At the ML-r²SCAN+rVV10 level, non-crystalline 50Ta2O5-29Bi2O3-21La2O3 (mol%) (remark: a learned potential made the glass) shows a formation energy per atom of -2.82 eV/atom.

At the ML-DFT-r2SCAN level, intermetallic MgRh3 (R-3m) shows a formation energy of -0.17 eV/atom.

According to ML-r²SCAN+rVV10, Fddd Ag2SO4(111) covered by P4_2/nmc HfO2(100), lattice match 2 (remark: this method failed a lab check) has a work per unit area to separate the interface into two free surfaces of 1.47 J/m^2.

According to ML-DFT-r2SCAN, the a-ZrO2/crystalline W3Mg interface, interfacial oxygen 4.5 nm⁻² (remark: a learned potential made the glass) has an unrelaxed work of adhesion of 3.55 J/m^2.

According to ML-DFT-PBEsol, a (11-1) slab of intermetallic CrCo (P2_1/m) has a work function φ of 4.81 eV.

According to ML-DFT-r2SCAN, BaCoNiP2 (barium cobalt nickel phosphide) (I-4m2) has a Drude plasma energy ħΩ_p of 3.94 eV.

According to ML-DFT-HSE06, HoCuAsO (P4/nmm) (remark: 4f levels left out) has a predicted band gap of 0.00 eV.

At the ML-r²SCAN+rVV10 with HSE06 band edges level, P-3m1 CaI2(0001) contacted by Fm-3m Ag(111) (remark: this method failed a lab check) shows an electron Schottky barrier of 1.08 eV.

At the ML-DFT-r2SCAN level, intermetallic Cu3Ni (R-3m) shows a compression modulus of 180 GPa.

According to ML-DFT-HSE06, Nd4Eu2O (neodymium europium oxide) (I4/mmm) (remark: 4f levels left out) has a predicted band gap of 0.00 eV.

At the ML-DFT-r2SCAN level, SnCo4 (R-3m) shows a predicted band gap of 0.00 eV.

According to ML-DFT-r2SCAN, Y4CuSc2Al (P-3m1) has a Drude plasma energy ħΩ_p of 1.99 eV.